Machine-learning estimates, not calculations

At the ML-predicted r2SCAN+rVV10 level, hexagonal V₂AlC(0001) covered by WC-type ZrTe(101̄1) shows a work of separation of 3.44 J/m².